{"compound": "a-Ca0.5Ta0.5O1.5N0.17/GaN", "method": "ML-r2SCAN with hybrid band edges", "remark": "a learned potential made the glass; this method failed a lab check", "conduction band discontinuity (barrier for electrons) [eV]": 1.6}